# Surrogate-model predictions for known or invented materials

- TaCaRa2O6 (No. 12): ML-HSE06 estimated band-gap energy 0.0 eV
- Mg2OSe (No. 156): ML-r²SCAN and r²SCAN+rVV10 optical dielectric constant 4.0
- P-3m1 SnS2(0001) on P-3m1 CaMg2Sb2(0001): ML-r²SCAN+rVV10 with HSE06 band edges valence band offset Ev(SnS2) − Ev(CaMg2Sb2) -2.2 eV
- ZnMn3Ti8O4 (No. 164), (0001) surface: ML-r2SCAN work function 4.2 eV
- ZnBa2O3 (No. 15), nitrogen dopant on an oxygen site, in the growth that favours it most: ML-r²SCAN with HSE06 band edges (remark: further charges may be stable) defect formation energy with EF halfway between the VBM and CBM 2.0 eV
- Be2SnGeP4 (P2221): ML-r2SCAN (remark: without LO-TO splitting) highest Γ-point phonon frequency 589 cm-1
- Zn4Zr3Mg (No. 47): ML-r2SCAN incompressibility 99 GPa
- GaSiAs2 (No. 8): ML-r2SCAN incompressibility 40 GPa
- Fm-3m LaS(100) on a R-3m RbPrSe2(0001) substrate: ML-r²SCAN+rVV10 with HSE06 band edges (remark: this method failed a lab check; 4f levels left out) Schottky barrier Φn 1.7 eV
- LaAsCl (No. 164): ML-r²SCAN+rVV10 heat of formation -2.0 eV/atom
- K2GeO3 (No. 62): ML-r²SCAN+rVV10 heat of formation -2.0 eV/atom
- ZrHgAgKO4 (No. 13): ML-r2SCAN shear modulus 23 GPa